Surrogate-model predictions for known or invented materials (not simulated directly):

According to ML-r2SCAN+rVV10 with HSE06 band edges, R32 Ni3S2(10-11) on R3m MoS2(0001) (remark: this method failed a lab check) has a p-type barrier height of 0.89 eV.